Machine-learning estimates, not calculations

formula  theory  remark  W_sep [J/m²]
α-Ti3SiC2 (0001)/tetragonal MoSi2 (101) interface  surrogate r2SCAN+rVV10  -  4.29
bcc K (110)/monoclinic Sr2B2O5 (101) interface  surrogate r2SCAN+rVV10  this method failed a lab check: work of separation  0.54
Re(0001) on SrO-ended SrTiO3(001) (cubic perovskite structure)  surrogate r2SCAN+rVV10  this method failed a lab check: a work of adhesion's change between two substrates  0.82
monoclinic CuAl (11-2)/rhombohedral KDyS2 (10-14) interface  surrogate r2SCAN+rVV10  this method failed a lab check: work of separation  1
hexagonal Be (10-11)/CsCl-type YbIn (110) interface  surrogate r2SCAN+rVV10  -  2.23
orthorhombic LiB3O5 (100)/cubic K2Pt (110) interface  surrogate r2SCAN+rVV10  -  1.08
hexagonal NbAu2 (10-11)/β-Mn-type Mo3Al2C (110) interface  surrogate r2SCAN+rVV10  -  3.59
Rh (001) on top of OsB2 (210)  surrogate r2SCAN+rVV10  this method has passed no lab check, and failed one on pairs that react  4.31
hexagonal YCu5 (0001)/tetragonal TiAl (101) interface  surrogate r2SCAN+rVV10  -  3.79
cubic La (100)/monoclinic LaTaO4 (001) interface  surrogate r2SCAN+rVV10  this method failed a lab check: work of separation  1.3
orthorhombic PtGe2 (010)/tetragonal Pb2ZrTiO6 (110) [perovskite (100)] interface  surrogate r2SCAN+rVV10  this method failed a lab check: work of separation  1.2
B2 PrMg (100)/hexagonal LaZn5 (10-10) interface  surrogate r2SCAN+rVV10  -  2.34
F-43m AlP(110) on P21/m HfSe3(001)  surrogate r2SCAN+rVV10  -  0.36
orthorhombic Ru4Si3 (010)/orthorhombic CrB (021) interface  surrogate r2SCAN+rVV10  -  4.99
ε-ZnO2H2 (101)/trigonal BeF2 (10-10) interface  surrogate r2SCAN+rVV10  -  1.32
tetragonal Sn (100)/anti-ThCr2Si2-type Gd2BiO2 (001) interface  surrogate r2SCAN+rVV10  -  1.78